Approximate values from a learned model for materials that may not exist (not simulated directly):

Compound  Theory  Unrelaxed W_sep [J/m²]
ML Bi2Se3/Sb(0001) interface  ML-r²SCAN+rVV10  0.29